Estimates, from a fitted model

For each compound: ML-estimated energy gap [electron volts]; ML-estimated thermal conductivity [W/(cm K)]
K0.99Cs0.01Br 7.23 0.0324
SrCaSiSe<sub>4</sub> 3.07 0.0103
AlSe<sub>0.14</sub>Te<sub>0.86</sub> 1.96 0.0323
K<sub>2</sub>Zn<sub>2</sub>O<sub>3</sub> 3.24 0.0277
Tb<sub>7</sub>Se<sub>6</sub>Br<sub>9</sub> 2.74 0.0142
Cd3Pr2V4O16 2.86 0.0218
CaCu3O4 1.03 0.054
CuGa<sub>0.1</sub>In<sub>0.9</sub>Te<sub>2</sub> 1.02 0.0344
In<sub>0.03</sub>Ga<sub>0.97</sub>As 1.36 0.197
PtSe15 1.30 0.0142
Sn<sub>0.95</sub>Ge<sub>0.05</sub>Se 0.85 0.0118
Lu<sub>2</sub>MgMnO<sub>6</sub> 2.37 0.0274
YNbTl<sub>10</sub>Sb<sub>2</sub>O<sub>14</sub> 2.52 0.0072
Se<sub>0.1</sub>Te<sub>0.9</sub>O<sub>3</sub> 3.06 0.153
RbSmSnS<sub>4</sub> 2.54 0.0104
K<sub>4</sub>EuS<sub>3</sub> 1.98 0.0221
Ag0.95Na0.05NO2 2.80 0.0084
P4/nmm Rb3WBrO4 4.82 0.0093
La<sub>3</sub>GdCd<sub>4</sub>O<sub>10</sub> 3.50 0.0143
R3m TlGeI<sub>3</sub> 1.70 0.00346
Ca<sub>3</sub>GeS 0.94 0.0141
Ho2ZrS5 1.54 0.0154
ZnRe<sub>0.3</sub>Te<sub>0.7</sub>MoO<sub>6</sub> 2.96 0.0154
KYZnS<sub>3</sub> 3.31 0.0194
K<sub>18</sub>InGaHg<sub>4</sub>S<sub>16</sub> 2.64 0.0071
ScNb3(PbO4)3 3.47 0.0103
H<sub>4</sub>Ba<sub>3</sub>N<sub>4</sub>Br<sub>4</sub>O<sub>4</sub> 4.16 0.0104
BiCl<sub>0.2</sub>I<sub>0.8</sub>S 1.57 0.0066
Mn<sub>0.92</sub>Mg<sub>0.08</sub>Te 1.74 0.0187
Br<sub>6</sub>Pb<sub>4</sub>Se<sub>0.75</sub>S<sub>0.25</sub> 2.60 0.00345
SrGa2As2 0.74 0.0414
Ca<sub>2</sub>ScMn<sub>3</sub>Sb<sub>7</sub>O<sub>24</sub> 2.89 0.0345